formula & theory & free energy of segregation to grain boundaries [eV] \\
\hline
Mo(I) alloy at 550 K & ML-r²SCAN & -1.75 \\
Mo(B) alloy at 850 K & ML-r²SCAN & -2.90 \\